{"formula": "monoclinic Sr8As2N3", "sg": "C2/m, No. 12", "case": "V_N (q = 0) defect, N-rich", "xc": "ML-r2SCAN meta-GGA", "ΔEf [eV]": 1.30}
{"formula": "tetragonal Sc5Rh4Al", "sg": "P4/mmm, No. 123", "case": "(111) surface plane", "xc": "ML-r2SCAN meta-GGA", "surface energy per unit area [J/m²]": 1.75}
{"formula": "FeO(OH) in bilayer form", "xc": "ML-r2SCAN+rVV10", "remark": "this method failed a lab check", "energy per unit area required to separate the layers [J/m²]": 0.912}
{"formula": "tetragonal magnesium fluoride (100) with an orthorhombic Pt2Ge3 (100) overlayer, fit 4", "xc": "ML-r2SCAN+rVV10 with HSE06 band edges", "remark": "this method failed a lab check", "Schottky barrier to the conduction band [eV]": 2.85}
{"formula": "non-crystalline BiTeSeS (atomic ratio Bi:Te:Se:S = 11:12:27:50)", "xc": "ML-r2SCAN+rVV10", "remark": "a learned potential made the glass", "ρ [g/cm³]": 3.94}
{"formula": "Ge3V2W(PO4)6", "sg": "P21/c", "xc": "ML-r2SCAN+U", "G [GPa]": 38.8}
{"formula": "triclinic Ni2InGeO6", "sg": "P1, No. 1", "xc": "ML-r2SCAN+U, without spin-orbit coupling, over all directions", "me* [mₑ]": 4.4}
{"formula": "Ca4Al2Si2O11", "sg": "C2", "xc": "ML-r2SCAN meta-GGA", "r2SCAN-BTE orientationally averaged lattice thermal conductivity at 300 K in the isotopically pure limit [W/m·K]": 3.4}